Estimates from a network trained on simulations for real and hypothetical materials (not simulated directly).

Calculations on amorphous tin gallium indium oxide (Sn0.8Ga0.14In0.06O1.9) with ML-r²SCAN (remark: a learned potential made the glass) yield a static dielectric constant ε_0 of 14.